Neural-network predictions for possibly hypothetical materials:

With ML-r2SCAN+rVV10, we obtain for Sb (0001)/KBr (001) (rock salt type) (remark: this method failed a lab check) an ideal work of separation of 0.20 J/m2.

Calculations on As16Si7Ge58Te19 glass with an ML model of a learned potential yield a mass per unit volume of 4.93 g/cm3.

Calculations on the (101) surface of MgSe in P42/mmc with ML-r2SCAN yield an E_surf of 0.34 J/m2.

With ML-r2SCAN and HSE06, we obtain for Cu2Ta3Ca3F20 in P-1 a high-frequency dielectric constant ε_∞ of 2.41.

Calculations on the (110) surface of AlTi3N5 in Pbam with ML-r2SCAN yield a DFT-r2SCAN adsorption energy of atomic hydrogen of -0.79 eV.

Calculations on the (001) surface of Ca3YIn2W2Br2O12 in P1 with ML-r2SCAN yield an E_surf of 0.41 J/m2.

With ML-r2SCAN+rVV10, we obtain for SnCd2SiAs4 in I-4 an E_f of -0.18 eV atom⁻¹.

With ML-r2SCAN, we obtain for HgCs2O2 in P42/mnm an elastic shear modulus of 7.6 GPa.

With ML-r2SCAN with HSE06 band edges, we obtain for the point defect As_Si in Cu2SiS3 in Cc (remark: further charges may be stable) a transition level ε(0/-) measured from the VBM of 1.03 eV.

With ML-r2SCAN, we obtain for the Th2Sr9CsAs2P43 (001) surface in P21/c a valence band maximum below the vacuum level of 4.45 eV.

With ML-r2SCAN+U+rVV10, we obtain for GdCrO3 in Pnma an estimated band gap of 3.01 eV.

Calculations on the NbAmRa2O6 (211) surface in Fm-3m with ML-r2SCAN yield a valence band maximum below the vacuum level of 3.22 eV.